Properties predicted by machine learning for real and hypothetical materials

Q: What does ML-r²SCAN+rVV10 give for Al4InAs5 (Imm2, orthorhombic)?
A: The zero-point energy is 41.3 meV/atom.

Q: What does ML-r2SCAN give for Ta2BiTmO8 (I-4m2, tetragonal)?
A: The zero-point energy is 62.1 meV/atom.

Task: estimate the ML-r2SCAN result for Ta2Sc6N (Fm-3m, cubic).
Answer: zero-point energy 36.5 meV/atom

Q: What does ML-r2SCAN give for SnK2P2O7 (R-3m, rhombohedral)?
A: The zero-point energy is 77 meV/atom.

Q: What does ML-r²SCAN+rVV10 give for In4P2Te2Se (Imm2, orthorhombic)?
A: The zero-point energy is 28.4 meV/atom.

Task: estimate the ML-r2SCAN result for Zr4GeN3 (P63/mmc, hexagonal).
Answer: zero-point energy 53.2 meV/atom

Q: What does ML-r²SCAN+rVV10 give for CaSr3Te4 (Cmmm, orthorhombic)?
A: The zero-point energy is 19.3 meV/atom.

Task: estimate the ML-r2SCAN result for Sr3BaGaO6 (R-3c).
Answer: zero-point energy 43.8 meV/atom

Q: What does ML-r2SCAN give for ScMgON (Pca21, orthorhombic)?
A: The zero-point energy is 72.2 meV/atom.

Task: estimate the ML-r2SCAN result for Bi3Nb3AsSe7 (C2/m, monoclinic).
Answer: zero-point energy 26.3 meV/atom

Q: What does ML-r2SCAN give for arsenic dioxide (C2/c, monoclinic)?
A: The zero-point energy is 76 meV/atom.

Q: What does ML-r2SCAN give for TiRuPdO6 (P42nm, tetragonal)?
A: The zero-point energy is 72.1 meV/atom.

Q: What does ML-r²SCAN+U give for Cu2TlO2 (Imma, orthorhombic)?
A: The zero-point energy is 47.4 meV/atom.

Q: What does ML-r²SCAN+U give for Ti2NiCaO6 (P42mc, tetragonal)?
A: The zero-point energy is 67.3 meV/atom.

Task: estimate the ML-r2SCAN result for SrMg2P2O8 (P-3, trigonal).
Answer: zero-point energy 89 meV/atom

Q: What does ML-r2SCAN give for YMnBiSe2S6 (C2/m)?
A: The zero-point energy is 34.0 meV/atom.